Properties predicted by machine learning for materials that may not exist (not simulated directly).

At the ML-r2SCAN level, the amorphous SiO2/HfO2 interface modified by an oxide layer of 50 at.% Mo and 50 at.% P on a cation basis (remark: a learned potential made the glass; this method failed a lab check; the HfO2 is largely crystalline) shows a Vt shift of -0.358 V.

At the ML-r2SCAN level, Pt1 Rh1 Sc2 (Fm-3m) shows a ħω_p of 6.47 eV.